* CuSr2NiO4 (I4/mcm): ML-r2SCAN+U highest magnetic moment on any atom 1.48 μB
* interface between Ag3Sn and 4H-SiC(000-1): ML-r2SCAN with HSE06 band edges (remark: this method failed a lab check) Schottky barrier to the valence band 0.77 eV
* SrCa3Ti4O12 (Pm): ML-DFT (r2SCAN) energy separation to the next conduction band 0.01 eV
* Hf8Sc8Ga3Sn6Ir3 (Pm): ML-DFT (r2SCAN) (remark: probably metallic, and in good metals electrons carry most of the heat) κ_min 0.693 W m-1 K-1
* Cd4Te3S (P-43m): ML-r2SCAN+rVV10 vibrational free energy at 50 K 19.7 meV/atom
* HfCoIrGa (F-43m): ML-DFT (r2SCAN) (remark: probably metallic, and in good metals electrons carry most of the heat) κ_min 0.86 W m-1 K-1
* Pd5SbSe (P4/mmm): ML-DFT (r2SCAN) K/μ 5.53
* Ta6CaSb (P4/mmm): ML-DFT (r2SCAN) θ_D 238 K
* Ni3Sn (P6_3/mmc): ML-DFT (r2SCAN) mean vibrational frequency 177 cm^-1
* YbBa2Te4 (Cccm): ML-r2SCAN+rVV10 hydrostatic bulk modulus 33 GPa
* YInSnBr6 (P312): ML-r2SCAN+rVV10 effective hole mass for density of states calculations 1.81 m_e
* AgMg(110) on top of B-terminated W2B(001): ML-r2SCAN+rVV10 (remark: this method failed a lab check) work of adhesion (capped at twice the metal surface energy) 2.22 J m-2
* Fe4CoCuSn2N2 (Cmmm): ML-DFT (r2SCAN) Fermi-level DOS including spin-orbit effects 0.381 per eV per atom
* Mg3SeO6 (R-3): ML-DFT (r2SCAN) predicted direct gap E_g,dir with spin-orbit coupling included 3.75 eV
* Sr3Ti3AlO9 (Pm-3m): ML-DFT (r2SCAN) maximum phonon gap 35 cm^-1
* HfZrO4(001) (P-1) [baddeleyite (001)] on Hf(0001) (P6_3/mmc), fit 2: ML-r2SCAN+rVV10 shortest interfacial contact distance 2.08 Å
* CsRh2P2 (I4/mmm): ML-DFT (r2SCAN) single-crystal elastic constant C12 69 GPa
* Sr2Ca3Pt4 (P2_1/c): ML-DFT (r2SCAN) absorptive part of the interband relative permittivity at 1.25 eV 22.0
* Hf6Co5Rh (Immm): ML-DFT (r2SCAN) μ_0M_s 0.341 T
* La3Gd2Al5Ge5 (P2): ML-DFT (r2SCAN) LSPR quality factor −ε′/ε″ (λ = 633 nm) 0.01
* La3Ge4Al2 (C2/m): ML-DFT (r2SCAN) real dielectric function ε_1(633 nm) -1.5
* Na2Al8Zn15Ga8Au6 (Pm): ML-DFT (r2SCAN) K/μ 2.58
* La2NbPt4Ge3 (P-4m2): ML-DFT (r2SCAN) unscreened Drude plasma frequency ħω_p 2.71 eV
* BaIn2GaSi (Imm2): ML-DFT (r2SCAN) single-crystal elastic constant C66 25.5 GPa